Estimated by a model fitted to DFT

[estimated r²SCAN+rVV10] bcc Nb(110)/A15 Nb3Te(110): interface separation energy = 4.4 J m⁻²
[estimated r²SCAN+rVV10] Ti(0001) coating on ZnTiO3(0001) (ilmenite structure) (remark: this method failed a lab check: a work of adhesion's change between two substrates): work of interfacial separation per unit area = 2.4 J m⁻²
[estimated r²SCAN+rVV10] orthorhombic PdSi(111)/rutile IrO2(110): interface separation energy = 2.9 J m⁻²
[estimated r²SCAN+rVV10] tetragonal SrCu2O2(100)/monoclinic AlGa3N4(010) [wurtzite (11-20)]: interface separation energy = 2.1 J m⁻²
[estimated r²SCAN+rVV10] cubic BaF2(111)/rhombohedral GeTe(11-20): interface separation energy = 0.2 J m⁻²
[estimated r²SCAN+rVV10] rhombohedral CaUO4(01-12)/hexagonal ZnS(10-10) [4H polytype]: interface separation energy = 0.8 J m⁻²
[estimated r²SCAN+rVV10] Pbca ZnAs(001) on R-3m KLaO2(10-14): interface separation energy = 0.6 J m⁻²
[estimated r²SCAN+rVV10] RuAl(110) on Nb2O5(111) (B-type pentoxide structure) (remark: this method failed a lab check: a work of adhesion's change between two substrates): work of interfacial separation per unit area = 1.4 J m⁻²